Output of a DFT surrogate for possibly hypothetical materials (not calculations):

We ran ML-r²SCAN+D3 on amorphous Se-Sb (16 at.% Sb, balance Se) (remark: a learned potential made the glass) and found that its estimated band gap excluding tail states is 1.17 eV.
When amorphous Sb87Mg13 oxide is calculated with ML-r2SCAN meta-GGA (remark: a learned potential made the glass), the estimated bandgap with tail states is 2.41 eV.
When amorphous AlLaON (23 at.% Al, 19.6 at.% La, 44.8 at.% O and 12.6 at.% N) is calculated with ML-HSE06 hybrid DFT (remark: a learned potential made the glass), the estimated bandgap with tail states is 3.86 eV.
When amorphous Te-Se-Si-As (28 at.% Se, 18 at.% Si and 15 at.% As, balance Te) is calculated with ML-r²SCAN+D3 (remark: a learned potential made the glass), the estimated band gap excluding tail states is 1.41 eV.
When amorphous silicon tantalum oxide (Si0.85Ta0.15O2.075) is calculated with ML-r2SCAN meta-GGA (remark: a learned potential made the glass), the estimated bandgap with tail states is 4.47 eV.
We ran ML-HSE06 hybrid DFT on amorphous As11Ge10S17Te62 (remark: a learned potential made the glass) and found that its estimated band gap excluding tail states is 1.44 eV.
When amorphous silicon titanium strontium scandium oxide (Ti/(Si+Ti+Sr+Sc) = 0.26, Sr/(Si+Ti+Sr+Sc) = 0.11, Sc/(Si+Ti+Sr+Sc) = 0.09) is calculated with ML-HSE06 hybrid DFT (remark: a learned potential made the glass), the estimated bandgap with tail states is 4.66 eV.
When amorphous SiMgTiON (21 at.% Si, 18.5 at.% Mg, 3.4 at.% Ti, 36.5 at.% O and 20.6 at.% N) is calculated with ML-HSE06 hybrid DFT (remark: a learned potential made the glass), the estimated bandgap with tail states is 3.46 eV.